Estimates from a network trained on simulations

Crystal & Space group & Functional & Static dielectric constant \\
\hline
tetragonal BiAgOSe & P4/nmm, no. 129 & ML-r²SCAN & 107 \\
Cs2AgVS4 & Fddd & ML-r2SCAN and r2SCAN+rVV10 & 6.7 \\
tetragonal BaY$_2$MnS$_5$ & I4/mcm, no. 140 & ML-r2SCAN and HSE06 & 20.2 \\
AgSc5S8 & F-43m & ML-r²SCAN & 14.5 \\
CaCdI4 & C2/m & ML-r2SCAN and r2SCAN+rVV10 & 8.0 \\
triclinic AsSeO$_5$ & P1, no. 1 & ML-r²SCAN & 12.1 \\
trigonal Ba$_3$Ta$_2$O$_8$ & P-31m, no. 162 & ML-r²SCAN & 12.1 \\
tetragonal ordered MnSn$_{0.5}$Si$_{0.5}$O$_3$ & I4$_1$/acd, no. 142 & ML-r2SCAN+U and HSE06 & 12.6 \\
hexagonal K$_2$ThCl$_6$ & P-62m, no. 189 & ML-r2SCAN+rVV10 & 7.6 \\
tetragonal ordered Mg$_{0.75}$Zn$_{0.25}$Te & P-4m2, no. 115 & ML-r2SCAN and r2SCAN+rVV10 & 8.0 \\
CsAsO2 & Pbcm & ML-r²SCAN & 7.1 \\
triclinic Ca$_8$Ag$_3$Ge$_3$As$_3$O$_{26}$ & P-1, no. 2 & ML-r2SCAN0 & 11.8 \\
V2S5 & Pmmn & ML-HSE06 & 11.7 \\
MgZnAs4 & C2 & ML-HSEsol & 12.4 \\
Zn3SiS2F6 & P21/m & ML-r2SCAN+U and HSE06 & 7.9 \\
Ca3CdSe4 & P-43m & ML-r2SCAN+rVV10 & 6.8 \\